{"compound": "tetragonal Sr6Ca4Y6Sc3In2", "space_group": "P4/nmm", "method": "ML-r²SCAN", "remark": "probably metallic, and in good metals electrons carry most of the heat", "κ_min [W m⁻¹ K⁻¹]": 0.400}
{"compound": "Cu2Ag5Rh5", "space_group": "C2/m", "method": "ML-r²SCAN", "interband part of Im ε(ω) at a photon energy of 1.5 eV": 33.0}
{"compound": "RbAcY2VS6", "space_group": "Cm", "method": "ML-r²SCAN+rVV10", "predicted dE_g^dir/d ln V [eV]": 2.06}
{"compound": "IrTe", "space_group": "P63/mmc", "method": "ML-r²SCAN", "smallest eigenvalue of the unscreened plasma frequency tensor [eV]": 6.02}
{"compound": "SrFe3As2Au", "space_group": "P4/mbm", "method": "ML-r²SCAN", "θ_Debye [K]": 245}
{"compound": "monoclinic C7H6CoO4", "space_group": "C2/c", "method": "ML-r²SCAN+rVV10", "d ln M/d ln V": 0.00}
{"compound": "cubic ZnSc2S4", "space_group": "Fd-3m", "method": "ML-r²SCAN", "elastic constant C12 [GPa]": 63}
{"compound": "tetragonal Sr5Zn2Si", "space_group": "I4/mcm", "method": "ML-r²SCAN", "atomisation energy per atom including spin-orbit effects [eV per atom]": 2.30}
{"compound": "tetragonal Mg3Sb2Zn4", "space_group": "P-4m2", "method": "ML-r²SCAN", "volume-specific absorption cross-section σ_abs/V of a small sphere in H₂O (700–1350 nm) [μm²/μm³]": 2.95}
{"compound": "tetragonal Ca3GeSn12", "space_group": "P4/mmm", "method": "ML-r²SCAN", "interband part of Im ε(ω) at a photon energy of 0.75 eV": 145}
{"compound": "ULiAs2", "space_group": "P4/nmm", "method": "ML-r²SCAN", "imaginary relative permittivity (2nk) at 633 nm": 12.5}
{"compound": "orthorhombic Ag2CdGaSe4", "space_group": "Pmn2_1", "method": "ML-r²SCAN+rVV10", "elastic constant C33 [GPa]": 73}